compound  space group  functional  estimated band gap [eV]
GdAsO3  #146  ML-DFT-HSE06  4.85
Na2Gd8Zn6O19  #2  ML-DFT-HSE06  4.05
Ag2CoSe4  #225  ML-DFT-HSE06  0.00
rubidium cadmium chloride  #62  ML-DFT-HSE06  4.98